ML estimates for known or invented materials.

Compound  Space group  Case  Functional  Remark  Result
P63/mmc Hf(10-11) grown on I41md NbP(101)  -  -  ML-r²SCAN+rVV10  this method failed a lab check  ideal work of separation 4.42 J/m2
GaAs(001)–Pt3In interface  -  -  ML-r²SCAN with HSE06 band edges  this method failed a lab check  n-type Schottky barrier height 0.72 eV
I41/a SrZnF4(112)/F-43m AlAs(110) junction  -  -  ML-r²SCAN+rVV10 with HSE06 band edges  -  ΔEv (SrZnF4 relative to AlAs) -5.27 eV
KTaBr2F4  P42/mcm, No. 132  -  ML-r2SCAN  -  hole eff. mass 3.7 m_0
Sr5Sn2P6  Pbam, No. 55  strontium hopping between interstitial positions, ion charge: 2, path: the easiest  ML-r²SCAN+rVV10 on a learned potential's paths  -  migration barrier 0.82 eV
C5H3NI2  Fmm2, No. 42  -  ML-r²SCAN+rVV10  -  shear elastic modulus 5.0 GPa
(510)-oriented Hg2Cd2BaTe5 surface  Cm, No. 8  -  ML-r²SCAN+rVV10  -  surface energy σ 0.36 J/m2
a-Al0.19Se0.81  -  -  ML-r²SCAN+D3  a learned potential made the glass  energy of formation (E_form) -0.27 eV/atom
Bi-doped Ni at 800 K  -  -  ML-r2SCAN  -  grain boundary segregation free energy -1.14 eV
MgTa2Ir3Sb3  Cc, No. 9  O_{Sb} center, in the growth limit that most favours this defect  ML-r²SCAN with HSE06 band edges  further charges may be stable  defect formation energy with EF halfway between the VBM and CBM 5.61 eV
Pm-3m VIr3(100) deposited on C2/m In2Si2O7(010)  -  -  ML-r²SCAN+rVV10 with HSE06 band edges  this method failed a lab check  n-type Schottky barrier height 0.76 eV
Zr4Se5S  C2/m  (001) surface  ML-optB86b-vdW  -  surface energy σ 0.47 J/m2
HfSb  P63/mmc  (10-10) surface  ML-RPBE  -  H adsorption energy (RPBE) -0.78 eV
crystalline MoAlC2 on top of a-ZrO2  -  -  ML-r2SCAN  a learned potential made the glass; this method failed a lab check  effective work function 3.83 eV
NbNi9Ge2  P4/mmm  -  ML-r2SCAN  -  αV/3 at 300 K 10.8 ppm/°C
Ta5NbIr2  P-4m2  -  ML-r2SCAN  -  Drude plasma frequency 3.89 eV